| formula | theory | remark | E [GPa] |
|---|---|---|---|
| a-Se0.66Ga0.21In0.13 | ML-r2SCAN+rVV10 | a learned potential made the glass | 28.9 |
| amorphous silicon zinc aluminum oxynitride (Si0.75Zn0.15Al0.1O0.522N0.852) | ML-r2SCAN+rVV10 | a learned potential made the glass | 173 |
| a-Ge0.45Sb0.3Te0.16Se0.09 | ML-r2SCAN+rVV10 | a learned potential made the glass | 38.5 |
| a-P0.39Zn0.27H0.26Hf0.08 (ρ = 1.893 g/cm³) | ML-r2SCAN+rVV10 | a learned potential made the glass | 56 |
| amorphous Ge53Ga19Se28 | ML-r2SCAN+rVV10 | a learned potential made the glass | 65 |
| a-Te0.39Se0.39Ge0.22 | ML-r2SCAN+rVV10 | a learned potential made the glass | 16.6 |
| amorphous In44Ge31Zn25 oxide | ML-r2SCAN+rVV10 | a learned potential made the glass | 93 |
| Co0.33Ir0.32B0.29Ga0.06 metallic glass | ML-DFT-r2SCAN | a learned potential made the glass; the modulus is about 15% above a fully relaxed glass's | 172 |
| a-Sb0.62Se0.23S0.1Zn0.05 | ML-r2SCAN+rVV10 | a learned potential made the glass | 27.9 |
| a-Ge0.65Hf0.28Y0.07Ox | ML-r2SCAN+rVV10 | a learned potential made the glass | 80 |
| a-Si0.82Ta0.12H0.06 (ρ = 2.053 g/cm³) | ML-r2SCAN+rVV10 | a learned potential made the glass | 100 |
| amorphous silicon titanium barium oxynitride (Si0.75Ti0.18Ba0.07O1.628N0.201) | ML-r2SCAN+rVV10 | a learned potential made the glass | 76 |
| a-B0.64Hf0.36Ox | ML-r2SCAN+rVV10 | a learned potential made the glass | 76 |
| amorphous Si76C14H8O2 at 2.374 g/cm³ | ML-r2SCAN+rVV10 | a learned potential made the glass | 127 |
| a-Zr0.83Sc0.1Sr0.07Ox | ML-r2SCAN+rVV10 | a learned potential made the glass | 131 |
| Fe0.54B0.23Ti0.23 metallic glass | ML-DFT-r2SCAN | a learned potential made the glass; the modulus is about 15% above a fully relaxed glass's | 165 |
| amorphous hafnium zirconium magnesium oxynitride (Hf0.79Zr0.13Mg0.08O0.524N0.931) | ML-r2SCAN+rVV10 | a learned potential made the glass | 162 |
| a-Sb0.41S0.34Se0.18Ge0.07 | ML-r2SCAN+rVV10 | a learned potential made the glass | 21.0 |
| amorphous Sn33Ge30Te29Se8 | ML-r2SCAN+rVV10 | a learned potential made the glass | 34.3 |
| amorphous Al43La31Hf17Ta9 oxide | ML-r2SCAN+rVV10 | a learned potential made the glass | 109 |
| amorphous indium oxynitride (InO1.225N0.183) | ML-r2SCAN+rVV10 | a learned potential made the glass | 108 |
| amorphous Sb44In9Se47 | ML-r2SCAN+rVV10 | a learned potential made the glass | 25.5 |
| a-Al0.62Sc0.22Hf0.1Sr0.06Ox | ML-r2SCAN+rVV10 | a learned potential made the glass | 135 |
| a-W0.53Ta0.24Nb0.23Ox | ML-r2SCAN+rVV10 | a learned potential made the glass | 47.3 |